Machine-learning estimates, not calculations

crystal, functional, remark, work of separation W_sep [J m-2]
HfS3 (001) deposited on Sr2Sn (100), surrogate r2SCAN+rVV10, -, 1.1
TmMg (110) deposited on HfO2 (010) (Pbca), surrogate r2SCAN+rVV10, this method failed a lab check: work of separation, 2.3
Pm-3m VRh3(110) on Fm-3m MnSe(100), surrogate r2SCAN+rVV10, this method failed a lab check: work of separation, 2.5
Fd-3m LuRh2(110) on F-43m InP(110), surrogate r2SCAN+rVV10, this method failed a lab check: work of separation, 2.9
BaNbO3 (100) deposited on ThNi2 (10-11), surrogate r2SCAN+rVV10, -, 2
Pb(001) on WC-ended W2C(110) (ζ-Fe2N structure), surrogate r2SCAN+rVV10, "this method has passed no lab check, and failed one on pairs that react", 1.8
Ru5Si3 (010) deposited on Ti5Al2C3 (0001), surrogate r2SCAN+rVV10, -, 5
Sr3Ti2O7 (001) deposited on CdZnTe2 (001) [zincblende (100)], surrogate r2SCAN+rVV10, -, 0.6